Neural-network predictions for real and hypothetical materials

When Al(N2F4)(PO4) [Pccn] is calculated with ML-DFT (r2SCAN), the effective mass of holes is 8.2 m0.

When double perovskite TmSr2SbO6 is calculated with ML-DFT (r2SCAN), the effective mass of holes is 4.2 m0.

When CaLa2CeZn6Cu3O15 [P21/c] is calculated with ML-DFT (r2SCAN), the effective mass of holes is 1.54 m0.

We ran ML-r2SCAN+rVV10 on C28H26N2Te2 [P-1] and found that its effective mass of holes is 5.6 m0.

When AgC4O2Br2 [P21/c] is calculated with ML-r2SCAN+rVV10, the effective mass of holes is 2.69 m0.

We ran ML-r2SCAN+rVV10 on K3Pb3UO8 [R-3m] and found that its effective mass of holes is 1.98 m0.

When VMg14CaO16 [Pmmm] is calculated with ML-r2SCAN+U, the effective mass of holes is 25.0 m0.

When InKBrCl [R3m] is calculated with ML-r2SCAN+rVV10, the effective mass of holes is 1.70 m0.

When Ca4DySrO7 [P1] is calculated with ML-r2SCAN+U, the effective mass of holes is 4.3 m0.

When BeFeS4C4N4 [I-4] is calculated with ML-DFT (r2SCAN), the effective mass of holes is 10.9 m0.

We ran ML-r2SCAN+U on NbMnLaSrO6 [Pc] and found that its effective mass of holes is 9.2 m0.

We ran ML-DFT (r2SCAN) on Ga2Rb2As2O7 [P-3m1] and found that its effective mass of holes is 9.1 m0.

When Pb2CdCs2F8 [C2/m] is calculated with ML-DFT (r2SCAN), the effective mass of holes is 3.5 m0.

We ran ML-r2SCAN+U on V3Pb2HP6O22 [P-1] and found that its effective mass of holes is 15.2 m0.

We ran ML-DFT (r2SCAN) on Lu9Y3O8F20 [P1] and found that its effective mass of holes is 6.5 m0.

When Ga2Sr5Na2As6 [C2/c] is calculated with ML-DFT (r2SCAN), the effective mass of holes is 0.56 m0.

We ran ML-DFT (r2SCAN) on Ca2GeS3 [Immm] and found that its effective mass of holes is 0.46 m0.

We ran ML-DFT (r2SCAN) on Mo3ZrFr2O12 [R-3m] and found that its effective mass of holes is 3.3 m0.

When SnFeLi4O6 [C2] is calculated with ML-r2SCAN+U, the effective mass of holes is 3.3 m0.

We ran ML-r2SCAN+rVV10 on C3H16F7P [P63] and found that its effective mass of holes is 12.6 m0.

When ZrBaS3 [C2/m] is calculated with ML-r2SCAN+rVV10, the effective mass of holes is 0.90 m0.

We ran ML-r2SCAN+U on Cs2Li4Mn3TlCl14 [C2/c] and found that its effective mass of holes is 8.7 m0.

When Co4Hf3Li4SiO16 [P21] is calculated with ML-DFT (r2SCAN), the effective mass of holes is 14.0 m0.

When Ag16TlB15Se32 [I-4] is calculated with ML-DFT (r2SCAN), the effective mass of holes is 1.54 m0.

When Na2PbBaSe4 [I-42m] is calculated with ML-DFT (r2SCAN), the effective mass of holes is 1.09 m0.

When Mn2CoO6 [I4/mcm] is calculated with ML-r2SCAN+U, the effective mass of holes is 3.08 m0.

When Rb2MoCl5·H2O [Pnma] is calculated with ML-r2SCAN+U, the effective mass of holes is 13.1 m0.

When W2Fe3Mo3O16 [P1] is calculated with ML-r2SCAN+U, the effective mass of holes is 17.7 m0.

We ran ML-DFT (r2SCAN) on AcNaAsH [P4/nmm] and found that its effective mass of holes is 0.60 m0.

When RbClO4 [P63mc] is calculated with ML-r2SCAN+rVV10, the effective mass of holes is 9.2 m0.

When NbCs3H8 [Cm] is calculated with ML-DFT (r2SCAN), the effective mass of holes is 7.6 m0.

We ran ML-r2SCAN+rVV10 on Sr3GaSb3 [P21/c] and found that its effective mass of holes is 0.46 m0.